According to ML-r2SCAN+rVV10, a-La0.71Si0.16Hf0.1Al0.03O1.63 (remark: a learned potential made the glass) has a density of 6.1 g/cm³. According to ML-HSE06 + SOC, InAs/In0.0625Al0.9375P on GaAs(001) (remark: this method failed a lab check) has an electron barrier from the first layer into the second of 0.4 eV. At the ML-r2SCAN level, a (100) slab of Hf2MgNb (No. 225) shows a surface energy of 1.6 J/m². According to ML-r2SCAN+rVV10, the (11-23) surface of Cs3RbI4 (R-3m) has a surface energy of 0.2 J/m².